According to ML-r2SCAN, the amorphous SiO₂/HfO₂ interface modified by an oxide layer of 50 at.% Ce and 50 at.% Be on a cation basis (remark: a learned potential made the glass; this method failed a lab check; the HfO2 is largely crystalline) has a threshold shift of -0.324 V. According to ML-r2SCAN, tantalum containing dissolved titanium at 650 kelvin has a free energy of segregation to grain boundaries of -0.40 eV. At the ML-r2SCAN level, La₇PmBi₇S₂₉(IS₃) (P1) shows a bulk modulus of 37.5 GPa. At the ML-r2SCAN+rVV10 with HSE06 band edges level, Al₃Sc (111) bonded to Sc₂O₃ (110) (bixbyite type) shows an electron barrier of 1.62 eV. According to ML-r2SCAN+rVV10, hexagonal MgB₂ (0001)/cubic FeCo (110) (remark: this method failed a lab check) has a work of separation of 5.05 J/m². According to ML-r2SCAN, a Rh/AlGaN₂ (0001) stack has an interface energy of 1.04 J/m². At the ML-r2SCAN with HSE06 band edges level, Si at the Ga position (Si_Ga) in ordered Al₀.₅InGa₀.₅Se₃ (P6₃/mmc) (remark: further charges may be stable) shows a transition level above valence band (+1/0) of 1.45 eV. According to ML-r2SCAN, quasi-harmonic to first order, Sc₄Ga₄Co₃Te₃ (Amm2) has a mean linear thermal expansion at 300 K by r2SCAN of 13.0 10⁻⁶/K. At the ML-HSE06 level, F at the O position (F_O) in Bi₂W₃O₁₂ (Fdd2) (remark: further charges may be stable) shows a transition level above valence band (+1/0) of 3.45 eV. At the ML-r2SCAN with HSE06's shift level, amorphous Ag₁₉Sb₈₁ (remark: a learned potential made the glass; this method failed a lab check) shows an estimated Tauc gap of 0.27 eV. At the ML-r2SCAN+rVV10 with HSE06 band edges level, I-42d AgInS2(101) on P21/c As2Se3(010) shows a valence offset (film less substrate) of -0.06 eV. At the ML-r2SCAN level, Y₄Sn₂Se (C2/m) shows a plasma frequency of 2.26 eV. According to ML-DD-RSH-CAM, a H interstitial defect (Hᵢ) in Al₂TiO₅ (Cmcm) (remark: further charges may be stable) has a transition level above valence band (+1/0) of 4.36 eV. According to ML-r2SCAN, NbRe on amorphous Al2O3 (remark: a learned potential made the glass; this method failed a lab check) has an effective work function of 3.91 eV. According to ML-RPBE, the (001) face of HfPd₂Cu₆Au₄ (Immm) has an adsorption energy of CO by RPBE of -0.83 eV. According to ML-r2SCAN, Cr₃Cu₃Au₂ (Pmmm) has a plasma frequency of 3.56 eV.